Estimates, from a fitted model

# ML-estimated band gap [eV]; ML-estimated volume per atom V₀ [Å³]
Ba3Nb5NO14 is 2.61 13.92
Cu1.85Ba0.15PHO5 [Pnnm] is 3.17 11.00
Li2TiAs0.03RuP2.97O12 is 1.98 11.76
Ba2Ge3Sn3Te9Se2 is 0.60 33.0
Ti0.96Si0.04S2 is 0.79 19.21
SbTeCo is 0.26 20.6
RbSnBiS4 is 1.71 28.3
Ag2Ga2GeSe6 is 1.96 24.3
La5P2S9Cl3 is 3.15 24.5
Cu0.3008In0.0192Bi2Se3 is 0.69 27.9
CaCoSO is 1.68 16.84
YCoSBr is 1.32 22.3
RbTiB3O7 is 3.60 12.34
Mn7.7Zn0.3Cl3O10 is 2.03 13.71
Sr3NaTa0.95Nb0.05O6 [R-3c] is 4.40 14.62
AlH12 is 9.79 11.61
Cs2DyCu1.8K1.2Te4 is 1.72 35.2
C2Sn2Cl7 is 4.16 25.7
ScN5O14 is 4.49 13.53
Ge0.95Ti0.05O2 is 4.53 12.08
Ba3Si0.05Ge0.95Sb2Se8 is 1.15 30.1
La3GaCuSe6.79Te0.21 is 1.83 25.5
Ga4Bi3S10 is 1.84 23.8
KCu2BiSe3 is 0.90 24.4
Li12Sc3B6PS22 is 2.90 18.31
Zn0.95Fe0.05S is 3.37 19.78
TiZnAg2O4 [Pc] is 2.48 13.27
Zn0.2Be0.8O is 7.47 7.76
Na2HgS2 [Ibam] is 2.61 23.7
CaLu2Te4 is 1.55 32.4
KSrNbO4 is 4.68 16.16
Ca3Si4Ag6O14 is 3.04 13.10